* CsRb₂KV₂O₇ (space group C2/m): ML-r2SCAN (remark: without LO-TO splitting) highest-frequency Γ mode without LO–TO splitting 925 cm^-1